Machine-learning estimates, not calculations

* β-Ga2O3, B substituting for Ga next to Mo in place of one Ga atom: estimated HSE06 (remark: shallow levels aren't counted) thermodynamic charge transition level (+2/+1) from the valence band 2.12 eV
* wurtzite ZnO (space group P63mc), Cu-on-Zn substitution and Te substituting for O side by side: ML-HSE06 (remark: shallow levels aren't counted) (+1/0) level measured from the valence band maximum 0.79 eV
* zinc-blende GaP (space group F-43m), complex of Re substituting for Ga and In occupying one Ga site at nearest-neighbour separation: ML-estimated HSE06 (remark: shallow levels aren't counted) +2/+1 thermodynamic level (from VBM) 0.41 eV
* wurtzite AlN (space group P63mc), substitutional Re on the Al sublattice paired with interstitial C: surrogate HSE06 (remark: shallow levels aren't counted) +4/+3 level relative to the VBM 0.28 eV
* zircon, ZrSiO4, N at a site normally held by O directly beside substitutional C on the O site: ML-predicted HSE06 (remark: shallow levels aren't counted) transition level above valence band (+3/+2) 2.97 eV
* bulk 2H-WS2, S monovacancy with F on the S sublattice as its nearest neighbour: surrogate HSE06 (remark: shallow levels aren't counted) transition level for 0/-1 relative to the VBM 1.08 eV
* bixbyite In2O3 (space group Ia-3), S on O's site next to interstitial Co: ML-HSE06 (remark: shallow levels aren't counted) (+7/+5) level measured from the valence band maximum 0.05 eV
* rutile TiO2 (space group P42/mnm), Na on Ti's site next to P on Ti's site: surrogate HSE06 (remark: shallow levels aren't counted) position of the 0/-2 level above the VBM 0.86 eV